# Approximate values from a learned model for possibly hypothetical materials

monoclinic Ag$_2$SnSeS$_2$ in Cc by ML-r2SCAN => ε(0) 12.1
P4/mmm NbRu(110)/P4$_2$/mnm ZnSb$_2$O$_6$(101) contact by ML-r²SCAN+rVV10 with HSE06 band edges (remark: this method failed a lab check) => n-type Schottky barrier height -0.43 eV
amorphous Te$_{21.3}$Pb$_{18.1}$O$_{60.6}$ by ML-r²SCAN with HSE06's shift (remark: a learned potential made the glass; this method failed a lab check) => predicted Tauc band gap 3.45 eV
Al$_{0.25}$Ga$_{0.75}$As$_{0.5}$P$_{0.5}$/Zn$_{0.9375}$Mg$_{0.0625}$S$_{0.1875}$Se$_{0.8125}$ interface grown on Si$_{0.25}$Ge$_{0.75}$(001) by ML-HSE06 with spin–orbit coupling (remark: this method failed a lab check) => valence band offset ΔE$_v$ (positive if lower in Zn$_{0.9375}$Mg$_{0.0625}$S$_{0.1875}$Se$_{0.8125}$) 0.76 eV
amorphous Sn$_{17}$In$_{13.2}$Nb$_{4.5}$O$_{65.2}$ by ML-r2SCAN (remark: a learned potential made the glass) => static dielectric constant 16.3
MgSc2VO6 in Pc by ML-HSE06 => optical dielectric constant 4.42
rhombohedral Cu$_2$Bi$_4$Te in R3m by ML-r²SCAN+rVV10 => predicted band gap 0.00 eV
GaP in F-43m, V on Ga's site by an ML model of the study of a defect (r²SCAN, against HSE06's band edges) (remark: further charges may be stable) => E$_{form}$ (mid-gap Fermi level, growth conditions favoring the defect) 1.59 eV
trigonal SmLuSiTe$_5$ in P312 by ML-r2SCAN => hole mass 0.68 mₑ
orthorhombic Ba$_3$Na$_4$H$_5$Br$_3$Cl$_2$ in Cmcm by ML-r²SCAN+rVV10 => conduction-band effective mass 0.87 mₑ
triclinic AgTe$_6$Br$_2$ in P$\bar{1}$, (111) surface plane by ML-r2SCAN => ionization potential (IP) 5.47 eV
trigonal ordered CuI$_{0.5}$Br$_{1.5}$ in P$\bar{3}$m1 by ML-r²SCAN+rVV10 => predicted band gap 0.00 eV